Estimated by a model fitted to DFT

estimated HSE06 gives Li on Ga's site next to Sr on Ga's site in α-GaN a binding energy (positive if they attract) (Li_Ga(-2) + Sr_Ga(-1) → Li_Ga–Sr_Ga(-3)) of -0.73 eV. ML-estimated HSE06 gives the nearest-neighbour configuration of a single In atom replacing Hf and La occupying one Hf site in monoclinic HfO2 (space group P21/c) a complex binding energy for total charge +1 of 1.25 eV.